lutetium monosilicide(100) surface (Pnma); an ML model of the study of adsorption in HSE06 (starting from r²SCAN+rVV10's structures); HSE06-calculated hydrogen adsorption energy ΔE_H: -0.7 eV
RbRu₃O₆ (I4̄); ML-DFT-HSE06; formation energy: -1.1 eV/atom
Sc₁₀Tl₉In₃ (C2/m); ML-DFT-r2SCAN; shear modulus G: 34 GPa
Co₃Si₄NiO₁₂ (C2/c); ML-r²SCAN+U; bulk elastic modulus: 124 GPa
SrY₂Pd₉ (R3̄m); ML-DFT-r2SCAN; Drude plasma frequency: 2.9 eV
rock-salt SrPo(100) covered by marcasite-type NiSb₂(010); ML-r²SCAN+rVV10 with HSE06 band edges (remark: this method failed a lab check); barrier height Φ_Bn: 1.3 eV
Ba2ScZn (Amm2); ML-DFT-r2SCAN; Drude plasma frequency: 1.9 eV
Ba5Zn2Ga10Ir5Pt3 (P-42m); ML-DFT-r2SCAN; estimated E_gap: 0.0 eV
double-layer HfNCl; ML-r²SCAN+rVV10 (remark: this method failed a lab check); separation energy per unit area: 0.25 J m⁻²
Zn₀.₃₇₅Cd₀.₆₂₅Se/In₀.₃₁₂₅Al₀.₁₈₇₅Ga₀.₅As₀.₅Sb₀.₅ interface on a (001) ZnTe substrate; ML-HSE06+SOC (remark: this method failed a lab check); CBM of In₀.₃₁₂₅Al₀.₁₈₇₅Ga₀.₅As₀.₅Sb₀.₅ relative to Zn₀.₃₇₅Cd₀.₆₂₅Se: 0.3 eV
Sc₂Zn₂InFeO₈ (Imma); ML-r²SCAN+U and HSE06; ε_s: 15
RbCsN₄ (I4₁/amd); ML-DFT-HSE06; estimated E_gap: 0.0 eV
SmFe2Co2B (Cmm2); ML-r²SCAN+rVV10; bulk elastic modulus: 151 GPa
Sr2GdFeO5 (P1); ML-DFT-HSE06; estimated E_gap: 3.9 eV
Ba2SnO3 (P-3m1); ML-DFT-HSE06; estimated E_gap: 2.4 eV
Ag₁₂SbAs₃Se₁₆ (Pmn2₁); ML-DFT-r2SCAN; m_e*: 0.16 m_e
HfNbB₂(120) surface (Amm2); ML-DFT-PBEsol; surface energy per unit area: 3.2 J m⁻²
Ni16B3 (C2/c); ML-r²SCAN, quasi-harmonic to first order; direction-averaged linear expansion coefficient α_L(300 K) computed with the r2SCAN functional: 11 ppm/K
Be₃Cd₃Cu₈Hg₆Au₄ (Pmmm); ML-r²SCAN+rVV10; Drude plasma frequency: 6.1 eV
Si₀.₇₂Zr₀.₂₈O₁.₅₅₆N₀.₂₉₆ glass; ML-r²SCAN+rVV10 (remark: a learned potential made the glass); mass per unit volume: 3.2 g/cm³
38.5Al₂O₃·25.4B₂O₃·36.1SiO₂ glass; ML-r²SCAN+rVV10 (remark: a learned potential made the glass); mass per unit volume: 2.5 g/cm³
In₀.₉₃₇₅Al₀.₀₆₂₅As₀.₇₅Sb₀.₂₅/GaSb interface on a (110) InSb substrate; ML-HSE06+SOC (remark: this method failed a lab check); CBM of GaSb relative to In₀.₉₃₇₅Al₀.₀₆₂₅As₀.₇₅Sb₀.₂₅: 0.5 eV
TaNbFe₂O₇ (C2/m); ML-DFT-r2SCAN; shear modulus G: 53 GPa
La₄Si₂I₃ (P3̄m1); ML-DFT-r2SCAN; shear modulus G: 12 GPa
interface between PtNb and a-SiO₂; ML-DFT-r2SCAN (remark: a learned potential made the glass); W_sep (unrelaxed): 1.3 J m⁻²
Sr₃Nb₆Ce₄O₂₆ (P6̄2m), substitutional yttrium impurity at the cerium site; ML-DFT-HSE06 (remark: further charges may be stable); acceptor ionization energy (1-/0): 0.8 eV
Mg₄Cd₃Se₂O₅(116) surface (I4̄m2); ML-DFT-r2SCAN; VBM depth below vacuum: 5.3 eV
56HfO₂·44ZnO glass; ML-r²SCAN+rVV10 (remark: a learned potential made the glass); formation energy E_f: -3.0 eV/atom
KY₁₄Ga₃S₁₂(301) surface (Cm); ML-BEEF-vdW, on RPBE's structures; adsorption energy ΔE_H calculated with the BEEF-vdW functional: -0.2 eV
amorphous Ge44Sn35Ni21 oxide; ML-r²SCAN with HSE06's shift (remark: a learned potential made the glass; this method failed a lab check); estimated optical band gap E_g from the Tauc plot: 3.0 eV
78SiO₂·11Al₂O₃·11Li₂O glass; ML-r²SCAN with HSE06's shift (remark: a learned potential made the glass; this method failed a lab check); estimated optical band gap E_g from the Tauc plot: 6.9 eV
Hg₀.₆₈₇₅Zn₀.₃₁₂₅Se₀.₇₅Te₀.₂₅/In₀.₁₂₅Al₀.₈₇₅As₀.₃₁₂₅Sb₀.₆₈₇₅ interface on a (001) AlSb substrate; ML-HSE06+SOC (remark: this method failed a lab check); VBM of Hg₀.₆₈₇₅Zn₀.₃₁₂₅Se₀.₇₅Te₀.₂₅ relative to In₀.₁₂₅Al₀.₈₇₅As₀.₃₁₂₅Sb₀.₆₈₇₅: -0.2 eV